Rough figures, taken from calculations and perturbed at random

Q: What does approximate HSE06 hybrid DFT give for a Li–vacancy defect pair (Li(Zn)–v(Ga)) in IGZO (InGaZnO₄) (P2/m) (an ordered alloy) (remark: Li_Zn–v_Ga(-3) can rearrange into a lower defect; Li_Zn–v_Ga(-4) can rearrange into a lower defect; Li_Zn–v_Ga(-4) may not be converged; Li_Zn–v_Ga can rearrange into a lower defect)?
A: The trap depth Ec − Et (3-/4-) is 0.28 eV.

Q: What does approximate r2SCAN meta-GGA give for the Ge–vacancy pair moving on the La sublattice in hexagonal lanthanum oxide (2- charge state) (remark: The lowest form's or the saddle's largest moves, in the smaller cell and then in HSE06, add up to over 0.8 Å, so HSE06's value is less sure)?
A: The E_mig within the (0 0 1) plane is 2.23 eV.

Task: estimate the approximate HSE06 hybrid DFT result for Ag on Zn's site next to a vacancy of S in zinc-blende ZnS (F-43m).
Answer: binding energy of the complex for neutral pair from neutral constituents (energy cost of separating the pair) 2.2 eV

Task: estimate the approximate HSE06 hybrid DFT result for a Li–Mg defect pair (Li(Al)–Mg(Al)) in aluminum nitride (AlN).
Answer: trap level Et − Ev (-/2-) 1.47 eV

Q: What does approximate HSE06 hybrid DFT give for a La–Si defect pair (La(Hf)–Si(Hf)) in ferroelectric orthorhombic hafnium oxide (remark: the host may rearrange around La_Hf–Si_Hf(+2); the host may rearrange around La_Hf(+2))?
A: The binding energy of the complex for Fermi level at the host's own trapped hole's level (energy cost of separating the pair) is 0.65 eV.

Task: estimate the approximate HSE06 hybrid DFT result for vanadium migration by the interstitial mechanism in AlAs (F-43m) (zinc-blende, charge 0, unpaired electrons: 5).
Answer: 3D migration barrier 0.84 eV

Q: What does approximate HSE06 hybrid DFT give for a C–Ge defect pair (C(N)–Ge(Si)) in beta-silicon nitride?
A: The binding energy of the complex for (C(N)-Ge(Si))⁺ from C(N)⁺ + Ge(Si)⁰ (energy cost of separating the pair) is -0.1 eV.

Task: estimate the approximate HSE06 hybrid DFT result for a C–vacancy defect pair (C(N)–v(B)) in h-boron nitride (remark: C_N–v_B(-3) may not be converged; C_N–v_B can rearrange into a lower defect; v_B can rearrange into a lower defect).
Answer: binding energy of the complex for (C(N)-v(B))³⁻ from C(N)⁻ + v(B)²⁻ (energy cost of separating the pair) -1.19 eV

Q: What does approximate HSE06 hybrid DFT give for Mg on Sc's site next to a vacancy of Sc in cubic Sc2O3 (Ia-3) (remark: Mg_Sc–v_Sc(-4) may not be converged)?
A: The binding energy of the complex for Fermi energy at mid-gap (energy cost of separating the pair) is -0.79 eV.

Q: What does approximate HSE06 hybrid DFT give for B on Ga's site next to Sn on Ga's site in wurtzite GaN (P63mc)?
A: The binding energy of the complex for Fermi energy at the valence band edge (energy cost of separating the pair) is -0.14 eV.

Q: What does approximate HSE06 hybrid DFT give for an oxygen–yttrium divacancy (v(O)–v(Y)) in cubic yttrium oxide?
A: The trap level Et − Ev (-/2-) is 4.7 eV.

Q: What does approximate HSE06 hybrid DFT give for a Mg–N defect pair (Mg(Zn)–N(O)) in zinc oxide (ZnO) (remark: the host may rearrange around Mg_Zn–N_O(+3); the host may rearrange around N_O(+3))?
A: The binding energy of the complex for Fermi energy at the valence band edge (energy cost of separating the pair) is -0.05 eV.

Task: estimate the approximate r2SCAN meta-GGA result for the Sb–vacancy pair moving on the Si sublattice in silicon (Si) (1+ charge state).
Answer: 3D migration barrier 0.89 eV

Q: What does approximate r2SCAN meta-GGA give for migration of the Zn interstitial in orthorhombic yttrium fluoride (neutral charge state)?
A: The migration barrier along [0 1 0] is 0.2 eV.

Task: estimate the approximate HSE06 hybrid DFT result for a C–Li defect pair (C(O)–Liᵢ) in low quartz (silica).
Answer: binding energy of the complex for (C(O)-Liᵢ)⁻ from C(O)²⁻ + Liᵢ⁺ (energy cost of separating the pair) 3.57 eV

Q: What does approximate HSE06 hybrid DFT give for a C–Sr defect pair (C(O)–Sr(Zr)) in monoclinic zirconia (P2₁/c) (remark: C_O–Sr_Zr(+4) is lower with its parts further apart; the host may rearrange around C_O–Sr_Zr(+4); C_O–Sr_Zr(+4) may not be converged; C_O(+6) may not be converged)?
A: The binding energy of the complex for (C(O)-Sr(Zr))⁴⁺ from C(O)⁶⁺ + Sr(Zr)²⁻ (energy cost of separating the pair) is 2.78 eV.

Task: estimate the approximate r2SCAN meta-GGA result for migration of the Ta interstitial in rhombohedral yttrium oxyfluoride (2+ charge state, unpaired electrons: 1) (remark: In r2SCAN the search met a form with two or more host atoms on other elements' sites, 2.2 eV under the path's top).
Answer: E_mig within the (0 0 1) plane 4.22 eV

Task: estimate the approximate r2SCAN meta-GGA result for migration of the He interstitial in titanium nitride (TiN).
Answer: 3D migration barrier 0.57 eV

Q: What does approximate HSE06 hybrid DFT give for Be on Ga's site next to a vacancy of Ga in β-Ga2O3 (C2/m) (remark: Be_Ga–v_Ga(+1) can rearrange into a lower defect; a lower state of Be_Ga–v_Ga(+1) may be missing; Be_Ga–v_Ga can rearrange into a lower defect; v_Ga(+2) can rearrange into a lower defect; the host may rearrange around v_Ga(+2); v_Ga can rearrange into a lower defect)?
A: The binding energy of the complex for Fermi level at the host's own trapped hole's level (energy cost of separating the pair) is 0.17 eV.

Q: What does approximate HSE06 hybrid DFT give for an Y–H defect pair (Y(Ca)–Hᵢ) in fluorite calcium fluoride (remark: the host may rearrange around Y_Ca–H_i(-1); the host may rearrange around Y_Ca–H_i(-2))?
A: The trap level Et − Ev (-/2-) is 9.8 eV.

Q: What does approximate HSE06 hybrid DFT give for C on N's site next to a vacancy of O in Si2N2O (Cmc21) (remark: at or just beyond a band edge in HSE06)?
A: The trap level Et − Ev (2-/3-) is 6.44 eV.

Q: What does approximate HSE06 hybrid DFT give for a Mg–N defect pair (Mg(In)–N(O)) in bixbyite indium oxide (Ia3̄)?
A: The binding energy of the complex for (Mg(In)-N(O))⁺ from Mg(In)⁻ + N(O)²⁺ (energy cost of separating the pair) is 1 eV.

Task: estimate the approximate HSE06 hybrid DFT result for a C–N defect pair (C(S)–N(S)) in 2H-tungsten disulfide (remark: C_S–N_S(-2) has its parts in two layers; C_S–N_S(-3) has its parts in two layers; at or just beyond a band edge in HSE06).
Answer: trap level Et − Ev (2-/3-) 1.36 eV

Q: What does approximate HSE06 hybrid DFT give for a C–Hf defect pair (C(O)–Hf(Al)) in α-alumina (remark: C_O–Hf_Al(-3) has rearranged away from the named sites; the host may rearrange around C_O–Hf_Al(-3))?
A: The binding energy of the complex for (C(O)-Hf(Al))³⁻ from C(O)²⁻ + Hf(Al)⁻ (energy cost of separating the pair) is 0.27 eV.